Estimated by a model fitted to DFT

Ni (111) on top of InTaO4 (−111) (wolframite structure)
functional: ML-r²SCAN+rVV10
remark: this method failed a lab check: a work of adhesion's change between two substrates
work of separation: 1.53 J/m²

Pm-3m CoAl (110)/P21/c SrNb2O6 (010) interface
functional: ML-r²SCAN+rVV10
remark: this method failed a lab check: work of separation
work of separation: 1.22 J/m²

CuAu (101) on top of Al-terminated Nb2AlC (0001) (211 MAX structure)
functional: ML-r²SCAN+rVV10
remark: this method has passed no lab check, and failed one on pairs that react
work of separation: 3.22 J/m²

Al3Sc (111) on top of N-terminated TaN (11−21) (ε-TaN structure)
functional: ML-r²SCAN+rVV10
remark: this method has passed no lab check, and failed one on pairs that react
work of separation: 2.6 J/m²